Estimates, from a fitted model

Columns: ML-estimated fundamental gap [eV]; ML-estimated room-temperature thermal conductivity [W m⁻¹ K⁻¹]; ML-estimated atomic volume [Å³/atom]; ML-estimated bulk modulus B [GPa]
K₂Co₂S₃ | 1.18, 2.43, 23.0, 31
Cs₂Hf₃OF₁₂ | 7.90, 1.24, 15.52, 52
ordered CuSe₀.₅S₁.₅ | 1.15, 11.9, 17.41, 78
RbAg₅Te₃ | 0.61, 0.193, 26.7, 35
Sn₀.₃Ge₀.₇S₂ | 3.06, 2.66, 25.1, 19
SrTi₀.₂₅Ge₀.₇₅O₃ | 3.81, 2.35, 13.63, 110
PbGa₂S₀.₂O₃.₈ | 3.55, 2.09, 15.14, 63
ZnCoSO | 1.94, 4.51, 15.16, 79
Ba₄Ge₃Br₂S₉ [No. 173] | 2.84, 0.79, 28.6, 31
Te₀.₉Se₀.₁ | 0.47, 1.25, 32.7, 20
BaCdPbS₄ | 2.11, 0.69, 27.1, 32
BaAg(BS₂)₃ | 2.83, 1.16, 21.7, 25
Nb₄Co₂O₁₁ | 2.30, 2.51, 11.37, 170
LiSi₀.₉₅Ge₀.₀₅ | 0.77, 3.13, 16.22, 49
Ba₃Pr₂(PO₄)₄ | 6.85, 1.66, 14.00, 80
Ba₂NaCu₂.₇Rb₀.₃S₅ [No. 12] | 0.83, 0.72, 22.2, 45
K3Nb2AsS11 | 2.06, 1.07, 24.8, 20
Co₀.₁₈Sn₀.₈₂O₂ | 3.10, 14.3, 11.41, 200
Ni₂Te₂.₈Se₀.₂O₈ | 3.73, 1.93, 13.86, 55
Be₀.₃Mg₂.₇AsN | 1.52, 3.83, 14.92, 90
Mg₀.₉₅Hg₀.₀₅Se | 3.76, 2.43, 21.0, 62
Ga₃S₁.₆Se₁.₄ | 2.32, 8.6, 22.8, 33
In₅P₄S | 1.39, 12.4, 25.8, 62
Gd2Mn2O3Se2 | 1.58, 2.11, 16.98, 80
Lu₀.₂₅Y₀.₇₅VS₂O₈ | 2.65, 2.27, 12.89, 50
Ag₀.₉₅Ga₀.₀₅CuHgSnS₄ [No. 82] | 1.02, 1.06, 22.6, 60
RbEuCl3 | 3.05, 1.08, 32.9, 23
Ni₁₀Ge₃S₁₆ | 0.89, 3.28, 16.07, 80
Zn₁.₀₅₀₉Be₀.₀₇₉₁Sb [No. 194] | 0.66, 2.66, 24.4, 55
Rb2TeO4 | 3.58, 1.53, 19.49, 33
TlBiSe₃ | 0.66, 0.50, 28.1, 33
Gd₃Si₅N₉O | 4.13, 5.5, 11.96, 160